Output of a DFT surrogate for possibly hypothetical materials:

formula; space group; system; theory; remark; result
BP (110) [F4̄3m] on AlInN₂ (110) [Pmc2₁] [wurtzite (10-10)], fit 2; -; -; ML-r²SCAN+rVV10; this method failed a lab check; work of separation 2.1 J/m²
Sr2SiO4; Fd-3m; -; ML-DFT (r2SCAN); -; mean lattice thermal conductivity with one isotope of each element at 300 K by the Boltzmann equation in r2SCAN 4 W/(m K)
Fr₄ScAg₃Hg₂Cl₈F₁₂; R3̄m; -; ML-DFT (r2SCAN); -; formation energy -2.0 eV/atom
HgTl₂Sb; P4/mmm; -; ML-r²SCAN+rVV10; -; bulk modulus 40 GPa
HfZn₈Co₆NiSn₈; Pmmn; migration of the Zn interstitial, path: the easiest; ML-r²SCAN on a learned potential's paths; -; migration barrier 0.5 eV
Ta₆Mn₁₁C₅; C2/m; -; ML-DFT (r2SCAN); -; bulk modulus 173 GPa
Ge/GaAs₀.₈₇₅P₀.₁₂₅ on a (001) ZnSe substrate; -; -; ML-HSE06 + spin-orbit coupling; this method failed a lab check; electron barrier from the first layer into the second 0.1 eV
V₂AlC–Ge (001) interface; -; -; ML-r²SCAN with HSE06 band edges; this method failed a lab check; electron barrier 0.5 eV
In₀.₅₆₂₅Al₀.₄₃₇₅As₀.₆₈₇₅Sb₀.₃₁₂₅/Zn₀.₁₈₇₅Mg₀.₈₁₂₅Se on a (001) GaSb substrate; -; -; ML-HSE06 + spin-orbit coupling; this method failed a lab check; electron barrier from the first layer into the second 0.5 eV
Yb₂Zn₁₇(011̄5) surface; R3̄m; -; ML-RPBE; -; adsorption energy of OOH by RPBE 2.4 eV
BaGa2O4; Pnma; interstitial Ba, in the growth that favours it most; ML-r²SCAN with HSE06 band edges; further charges may be stable; formation energy with Fermi level in mid gap 7.0 eV
amorphous Tm₀.₉Ta₀.₁O₁.₆/GaN; -; -; ML-r²SCAN with hybrid band edges; "a learned potential made the glass; this method failed a lab check; 4f levels left out"; electron barrier 1.6 eV
amorphous (SnO₂)₀.₄₆₄(SiO₂)₀.₄₃₁(Nb₂O₅)₀.₁₀₅; -; -; ML-r²SCAN+rVV10; a learned potential made the glass; formation energy -2.4 eV/atom
Ga₄ThO₈; C2/m; -; ML-r²SCANh; -; electronic permittivity 3.5
CsCdInTe₃(001) surface; Cmcm; from the bulk band edges; ML-hybrid DFT (HSE06); -; ionization potential 4.9 eV
C₆H₁₆F₂N₄O₂; P1; -; ML-r²SCAN and r²SCAN+rVV10; -; static dielectric constant 3.9
Ba₁₆Bi₁₆Te₃₃Se₁₁; Pmc2₁; -; ML-r²SCAN+rVV10; -; hole mass 1.1 m_e
NaLa₃GeTe₃; Pm3̄m; -; ML-r²SCAN+rVV10; -; formation energy -1.6 eV/atom
InSbTe(301) surface; Pnma; -; ML-r²SCAN+rVV10; -; ionization potential 5.1 eV
amorphous As41Te38Se21; -; -; ML-r²SCAN+rVV10; a learned potential made the glass; density 5.1 g/cm³
Sr₂Si₂Bi₃Sb₃P₄; C2/c; -; ML-r²SCAN+rVV10, quasi-harmonic to first order; -; mean linear thermal expansion at 300 K by r2SCAN 11 10⁻⁶/K
Ge₁₆Si₁₁Te; P4̄; -; ML-DFT (r2SCAN); -; bulk modulus 77 GPa
Pd₄FeGe; Pmc2₁; -; ML-DFT (r2SCAN); -; formation energy -0.3 eV/atom
Rb₄HgP₂; R3̄m; -; ML-HSE06 with spin-orbit coupling; -; estimated band gap 1.4 eV